Surrogate-model predictions

## GaSb [F-43m], Ru migration by the interstitial mechanism, zinc-blende, charge +1
ML-predicted hybrid DFT (HSE06) results
migration barrier: 0.71 eV

## CaF2 [Fm-3m], Au migration by the interstitial mechanism, fluorite-type, charge -1
estimated DFT (r2SCAN) results
migration barrier: 1.19 eV